{"compound": "Cs4CaY6BeI18", "space_group": "C2/m", "method": "ML-r²SCAN shifted to the HSE06 gap", "ideal solar cell efficiency for a 0.5 μm thick absorber with direct absorption only [%]": 19.4}
{"compound": "YSc4TaNi2Bi4", "space_group": "P1", "method": "ML-DFT (r2SCAN)", "density ρ [g/cm³]": 8.54}
{"compound": "HgGdO2", "space_group": "Fddd", "method": "ML-r²SCAN+U", "FM stabilisation energy against the most favourable competing order [meV per magnetic atom]": -4}
{"compound": "Cu3Sn2", "space_group": "Pnma", "method": "ML-DFT (r2SCAN)", "longitudinal sound velocity [km/s]": 4.34}
{"compound": "barium manganese carbonate", "space_group": "P-1", "method": "ML-r²SCAN+U", "largest atom-resolved magnetic moment [μ_B]": 4.3}
{"compound": "BaScMnIn9", "space_group": "P-31m", "method": "ML-DFT (r2SCAN)", "interband contribution to ε2 at 2 eV": 23.7}
{"compound": "BaSr2AsN", "space_group": "P4/mmm", "method": "ML-r²SCAN+rVV10", "longitudinal sound velocity [km/s]": 4.59}
{"compound": "PrAu2Sn2", "space_group": "P4/nmm", "method": "ML-DFT (r2SCAN)", "elastic modulus c13 [GPa]": 80}
{"compound": "Ca3Zn6Si4TeO20", "space_group": "C2/m", "method": "ML-DFT (r2SCAN)", "elastic modulus c11 [GPa]": 185}
{"compound": "Pm-3m TmIn3(100) on Fm-3m SrO(100)", "method": "ML-r²SCAN+rVV10 with HSE06 band edges", "remark": "this method failed a lab check; 4f levels left out", "hole Schottky barrier [eV]": 4.24}
{"compound": "Mg2SGa", "space_group": "P4/mmm", "method": "ML-DFT (r2SCAN)", "reflectance at the local minimum of the reflection spectrum [%]": 33.5}
{"compound": "SrGa2Bi", "space_group": "P4/mmm", "method": "ML-DFT (r2SCAN)", "vF,rms [×10⁵ m/s]": 9.9}
{"compound": "Sr3La2In6", "space_group": "R3", "method": "ML-DFT (r2SCAN)", "product of resistivity and mean free path [×10⁻¹⁶ Ω m²]": 50.8}
{"compound": "Na2BaSiO4", "space_group": "P21/m", "method": "ML-r²SCAN with spin–orbit coupling", "conduction-band spin splitting [meV]": 0.0}
{"compound": "Na2YWO4(PO4)", "space_group": "Ibca", "method": "ML-DFT (r2SCAN)", "conduction-band effective mass along c [m0]": 5.6}
{"compound": "Gd3AlVS7", "space_group": "Immm", "method": "ML-r²SCAN shifted to the HSE06 gap", "ideal solar cell efficiency for a 0.5 μm thick absorber with direct absorption only [%]": 13.5}